ML estimates for known or invented materials (not first-principles results).

V₃Na₃Ra₂BaF₁₈ (R3m) by ML-r2SCAN+U shifted to the HSE06 gap -> ideal solar cell efficiency η (thickness L = 0.5 μm, direct absorption) 0.3 %
MoInAuS₄ (P1̄) by ML-r2SCAN+rVV10 shifted to the HSE06 gap -> ideal solar cell efficiency η (thickness L = 0.5 μm, direct absorption) 23.0 %
CuSbYO₅ (C2/c) by ML-r2SCAN shifted to the HSE06 gap -> ideal solar cell efficiency η (thickness L = 0.5 μm, direct absorption) 0.7 %
Ag₃Mn₁₇Rb₂Br₄₂ (P1̄) by ML-r2SCAN+U+rVV10 shifted to the HSE06 gap -> ideal solar cell efficiency η (thickness L = 0.5 μm, direct absorption) 21.9 %
GaN₃H₉F₃ (P2₁/c) by ML-r2SCAN+U+rVV10 shifted to the HSE06 gap -> ideal solar cell efficiency η (thickness L = 0.5 μm, direct absorption) 0.0 %
Ag2Zr(PO4)2 (P-3) by ML-r2SCAN shifted to the HSE06 gap -> ideal solar cell efficiency η (thickness L = 0.5 μm, direct absorption) 0.0 %
Ca(SCN)2 (I-4) by ML-r2SCAN shifted to the HSE06 gap -> ideal solar cell efficiency η (thickness L = 0.5 μm, direct absorption) 0.0 %
Ba4Bi3F17 (P1) by ML-r2SCAN shifted to the HSE06 gap + spin-orbit coupling -> ideal solar cell efficiency η (thickness L = 0.5 μm, direct absorption) 0.0 %